Estimated by a model fitted to DFT

compound & theory & remark & interfacial work of separation [J/m²] \\
\hline
Cmc21 Si2N2O (100)/P42/mnm FeF2 (101) interface & ML-r2SCAN+rVV10 & - & 2.54 \\
Pnnm In4Se3 (010)/I-42m Cu2CdGeSe4 (001) interface & ML-r2SCAN+rVV10 & - & 0.33 \\
P3121 AlAsO4 (01-12)/I4/mmm Sr4As2O (001) interface & ML-r2SCAN+rVV10 & - & 1.56 \\
Pm-3m Ca3BiN (110)/R-3c IrF3 (10-14) interface & ML-r2SCAN+rVV10 & - & 3.19 \\
Fm-3m TaN (100)/R-3m Ca2PI (10-14) interface & ML-r2SCAN+rVV10 & this method failed a lab check: work of separation & 0.76 \\
P-3m1 MgCl2 (0001)/Fm-3m PbF2 (111) interface & ML-r2SCAN+rVV10 & - & 0.23 \\
Im-3m Nb (111)/F-43m BeTe (111)B interface & ML-r2SCAN+rVV10 & this method failed a lab check: work of separation & 2.36 \\
I4/mmm Y2BiO2 (103)/R-3m CuAlO2 (01-12) interface & ML-r2SCAN+rVV10 & this method failed a lab check: work of separation & 1.02 \\